AuInMoS<sub>4</sub> [Pmna, #53] was studied in ML-hybrid DFT (HSE06), where its predicted energy band gap equals 1.42 eV.